Read every value below as a machine-learned estimate of what the stated method would give, not as a calculation or measurement. Some random noise has been added.

The ML-r²SCAN+rVV10 result for the relaxed work of separation of Cu(111) deposited over 5.1 atoms of hydrogen per square nanometre on LaScO₃(100) (remark: this method failed a lab check: a work of adhesion's change between two substrates) is 1.1 J/m².
Result for Ta-terminated Ta₂N(0001) coated with Sn(100), with 6.6e14 atoms/cm² of hydrogen at the boundary (remark: not checked against measurements), ML-DFT-r2SCAN level, impurity-modified work of separation: 2.10 J/m².
For RuAl(110) deposited over 10.1 atoms of oxygen per square nanometre on baddeleyite-type ZrO₂(111) (remark: not checked against measurements), the ML-DFT-r2SCAN relaxed work of separation is about 1.5 J/m².
Note that the ML-r²SCAN+rVV10 interfacial work of separation (both surfaces relaxed, impurity retained by the one that binds it more strongly) for MgF₂(110) covered first with hydrogen at 3/4 monolayer coverage and then with NiAl(110) (remark: this method failed a lab check: a work of adhesion's change between two substrates) is 0.2 J/m².
With exchange and correlation described by ML-DFT-r2SCAN, the separation energy per unit area (after relaxation, impurity kept on the side that minimizes the energy) for Rh(001) on PdCoO₂(011̄2) with nitrogen at an areal density of 5.8 nm^-2 where the two meet (remark: not checked against measurements) is about 1.2 J/m².
The separation energy per unit area (after relaxation, impurity kept on the side that minimizes the energy) obtained with ML-DFT-r2SCAN for the Zn(0001)/B-terminated W₂B(001) interface with 9.7 carbon atoms per square nanometre (remark: not checked against measurements) is 1.1 J/m².
Estimated interfacial work of separation (both surfaces relaxed, impurity retained by the one that binds it more strongly) for the Mo(110)/Mo₂N(001) interface with 12.0 hydrogen atoms per square nanometre (remark: not checked against measurements) (ML-DFT-r2SCAN): 2.2 J/m².
As for an overlayer of Sc(0001) on bixbyite-type In₂O₃(110) with sulfur at 1.13 monolayer coverage at the buried interface (remark: not checked against measurements), the work of separation with ML-DFT-r2SCAN comes out at 4.4 J/m².
We consider Ta(110) on MoSi₂(001) with 1.1e15 sulfur atoms per square centimetre between them (remark: not checked against measurements), for which the ML-DFT-r2SCAN work of separation is 0.9 J/m².
For the impurity-modified work of separation for Fe(110) bonded to RuSi(110) with sulfur impurities at 1.3e15 cm⁻² in between (remark: this method has passed no lab check, and failed one on pairs that react), the ML-r²SCAN+rVV10 value is 0.79 J/m².
For a system consisting of the CuAu(101)/WSi₂(101) stack with hydrogen at a dose of 9.3e14 cm^-2 between the layers (remark: not checked against measurements), the ML-DFT-r2SCAN relaxed interfacial work of separation is 1.33 J/m².
[ML-r²SCAN+rVV10] The relaxed film-substrate work of separation for Ta₂O₅(100) coated with Ta(110), with 10.0 chlorine atoms per square nanometre at the boundary (remark: this method failed a lab check: a work of adhesion's change between two substrates) is 0.60 J/m².
As for the Sn(100)/ZrSiO₄(101) interface with 1/4 ML of chromium (remark: this method failed a lab check: a work of adhesion's change between two substrates), the interfacial work of separation with ML-r²SCAN+rVV10 comes out at 1.4 J/m².
System: Na(110) on baddeleyite-type ZrO₂(111) with 1.0e15 atoms/cm² of aluminum where the two meet (remark: not checked against measurements); functional: ML-DFT-r2SCAN; work of separation (relaxed, with the impurity staying on whichever surface gives the lower energy): 0.8 J/m².
